Q: What does ML-r²SCAN give for Fr2MoO11W3 (P21/c)?
A: The hole effective mass is 2.33 m0.

Q: What does an ML model of a dielectric-dependent hybrid with spin–orbit coupling give for Ba0.5Ca0.5Sn0.5Ti0.5O3/KTaxNb1−xO3 (x = 0.75), pseudomorphic on Ba0.5Pb0.5TiO3(001) (remark: this method failed a lab check)?
A: The valence band discontinuity ΔEv (positive if higher in Ba0.5Ca0.5Sn0.5Ti0.5O3) is -0.21 eV.

Q: What does ML-HSE06 on a learned potential's paths give for N_i diffusion in InN5Sc2Zn3 (Pmc21) (path: the easiest)?
A: The activation energy for migration is 1.40 eV.

Q: What does ML-r²SCAN give for Al2CaO6Si (C2/c) (remark: without LO-TO splitting)?
A: The ω_max(Γ) is 1074 cm-1.

Q: What does ML-r2SCAN+rVV10 with HSE06 band edges give for CuPd (110)/CaF2 (110)?
A: The barrier height ΦBn is 4.78 eV.

Task: estimate the ML-r2SCAN with HSE06 band edges result for Ni_In in CuInS5Zn3 (P1) (Δμ at the growth limit of lowest defect ΔHf) (remark: further charges may be stable).
Answer: formation energy ΔEf with the Fermi level at the center of the bandgap 0.23 eV

Q: What does ML-HSE06 with spin–orbit coupling give for In0.5Al0.0625Ga0.4375As/GaAs, pseudomorphic on GaAs(110) (remark: this method failed a lab check)?
A: The valence band discontinuity ΔEv (positive if higher in In0.5Al0.0625Ga0.4375As) is 0.20 eV.

Q: What does an ML model of a dielectric-dependent hybrid with spin–orbit coupling give for β-Al0.5In0.25Ga1.25O3/β-AlGaO3, pseudomorphic on β-Al0.25Ga1.75O3(001) (remark: this method failed a lab check)?
A: The valence band discontinuity ΔEv (positive if higher in β-Al0.5In0.25Ga1.25O3) is 0.19 eV.

Task: estimate the ML-r²SCAN result for V_Ni^{0} in D0a Ni3Ta (at the Ni-rich extreme).
Answer: formation energy 1.75 eV

Task: estimate the ML-r2SCAN+rVV10 result for a (10-1) slab of Br5Ca2Li (C2).
Answer: E_vac − E_VBM 7.26 eV

Task: estimate the ML-r2SCAN, quasi-harmonic to first order result for Mg2Ni4Si5Zn3 (C2/m).
Answer: average linear CTE at 300 K (r2SCAN) 13.8 ppm/°C

Q: What does ML-RPBE give for a (131) slab of CoCuLa2Mg4 (Amm2)?
A: The energy of nitrogen adsorption with the revised Perdew–Burke–Ernzerhof (RPBE) functional is -1.33 eV.

Task: estimate the ML-r2SCAN+U result for FeO4S2 (Fd-3m) (remark: without LO-TO splitting).
Answer: ω_max(Γ) 1004 cm-1

Q: What does ML-HSE06 with spin–orbit coupling give for In0.5Ga0.5Sb/In0.5625Al0.4375As0.25P0.75 on InP(001) (remark: this method failed a lab check)?
A: The valence band discontinuity ΔEv (positive if higher in In0.5Ga0.5Sb) is 1.45 eV.

Task: estimate the ML-r²SCAN result for BaHf2K3O12W2 (P-4m2).
Answer: enthalpy of formation -2.89 eV per atom

Task: estimate the ML-r2SCAN+rVV10 with HSE06 band edges result for La (001)/LiTaO3 (11−20).
Answer: barrier height ΦBn 0.66 eV

Task: estimate the ML-r2SCAN+rVV10 result for a-Al2O3-Ga2O3-MgO-TeO2 (24.4 mol% MgO, 14.6 mol% Ga2O3 and 13 mol% TeO2, balance Al2O3) (remark: a learned potential made the glass).
Answer: formation energy per atom -2.79 eV per atom

Q: What does ML-r2SCAN+rVV10 with HSE06 band edges give for LiNbO2 (0001) (P63/mmc) covered by HfO2 (001) (P42/nmc)?
A: The valence band discontinuity ΔEv (positive if higher in HfO2) is -5.66 eV.

Task: estimate the ML-r²SCAN result for a VP contact to Si (001), with interfacial Sc.
Answer: interfacial energy σ 1.11 J/m^2

Task: estimate the ML-r²SCAN result for AgBeCsF6Zn (C2/c).
Answer: estimated band gap 3.38 eV

Task: estimate the ML-r²SCAN result for HfCu2Zn5 (Immm).
Answer: enthalpy of formation -0.11 eV per atom

Task: estimate the ML-r²SCAN result for amorphous Sc2O3-doped HfO2 (5.8 mol% Sc2O3) (remark: a learned potential made the glass).
Answer: static k value 19.4

Q: What does ML-r2SCAN+rVV10 give for Pb(001) on Al-ended LiAlO2(101) (γ-LiAlO2 structure) (remark: this method failed a lab check)?
A: The ideal work of separation is 0.59 J/m^2.

Task: estimate the ML-r²SCAN result for a-Ta2O5-Nb2O5-La2O3 (28 mol% Nb2O5 and 19 mol% La2O3, balance Ta2O5) (remark: a learned potential made the glass).
Answer: static k value 20.3

Task: estimate the ML-r²SCAN result for a (10-11) slab of CoPd3Se (R-3c).
Answer: surface formation energy 0.93 J/m^2

Q: What does ML-r2SCAN with HSE06 band edges give for an Y5Si3 contact to SiGe (110) (remark: this method failed a lab check)?
A: The barrier height ΦBn is 0.54 eV.

Q: What does ML-r2SCAN+rVV10 give for I4/mmm Pt2Si(101) on I4/mmm Ba2SnO4(001) (remark: this method failed a lab check)?
A: The ideal work of separation is 0.92 J/m^2.

Q: What does ML-HSE06 give for Mg2MnO6Sb (P1)?
A: The electronic part of the relative permittivity (εel) is 3.99.

Q: What does ML-r²SCAN give for Pb3Au on amorphous Al2O3 (remark: a learned potential made the glass; this method failed a lab check)?
A: The effective metal work function is 4.04 eV.

Q: What does ML-HSE06 give for V_O^{0} in CaGeO3 (calcium metagermanate) (C2/c) (at the O-rich extreme)?
A: The formation energy is 3.16 eV.

Task: estimate the ML-r2SCAN+rVV10 result for AlAsSeZn (R3m) (temperature: 300).
Answer: lattice contribution to the thermal conductivity at 300 K (directional average, single isotope per element, r2SCAN + BTE) 20.4 W/(m·K)

Q: What does ML-r2SCAN+rVV10 give for Sc3Se4 (P-3m1)?
A: The Drude plasma energy ħΩ_p is 2.56 eV.